# Learned estimates of DFT results for materials that may not exist (not first-principles results)

| Formula | Space group | Case | Functional | Remark | Result |
|---|---|---|---|---|---|
| ordered GaTe₀.₂₅Se₀.₇₅ | P6₃mc | (0001) facet | ML-r²SCAN+rVV10 | - | valence band maximum below the vacuum level 5.47 eV |
| Ge/In₀.₅Ga₀.₅As₀.₁₂₅P₀.₈₇₅ heterojunction grown on GaAs(001) | - | - | ML-HSE06 with spin–orbit coupling | this method failed a lab check | valence band offset of Ge with respect to In₀.₅Ga₀.₅As₀.₁₂₅P₀.₈₇₅ 0.89 eV |
| ZnAlBS4 | I-4 | Zn on S's site | ML-r²SCAN+rVV10 with HSE06 band edges | further charges may be stable | charge-state transition level (-/0) referenced to the VBM 3.06 eV |
| Ir(111)/MoN-terminated MoN(11−20) interface | - | - | ML-r²SCAN+rVV10 | this method failed a lab check | work of separation 4.17 J/m^2 |
| CsF₆FeOPb | C2/m | - | ML-r²SCAN+U | - | hole effective mass mh* 4.6 mₑ |
| Au₂CdPt | Pm | - | ML-r2SCAN | - | ΔHf -0.20 eV per atom |
| K₃O₁₉Sr₅Ta₄V | P-3m1 | - | ML-G0W0 with spin-orbit coupling | - | estimated band-gap energy 3.57 eV |
| tetragonal PaAs₂(001)/monoclinic As₂S₃(010) | - | - | ML-r²SCAN+rVV10 with HSE06 band edges | this method failed a lab check | electron barrier height 1.09 eV |
| ordered SrCrSi₀.₇₅Ge₀.₂₅O₆ | Pmn2₁ | - | ML-r2SCAN | - | hole effective mass mh* 11.8 mₑ |
| BaSrYBiO6 | P42/n | (121) surface | ML-r2SCAN | - | valence band maximum below the vacuum level 5.42 eV |
| film of TaMoN on AlGaN₂(10-10) | - | - | ML-r2SCAN | - | interfacial energy per unit area (γ_int) 0.12 J/m^2 |
| In₃NaO₆Ta₂ | P6₃/mcm | - | ML-r²SCAN+rVV10 | - | shear modulus μ 38.0 GPa |